Surrogate-model predictions

At the ML-HSE06 level, a complex of the H interstitial and Sn occupying one Hf site at nearest-neighbour separation in monoclinic HfO2 (space group P21/c) (remark: shallow levels aren't counted) shows a -1/-3 charge-state transition energy above the VBM of 4.81 eV.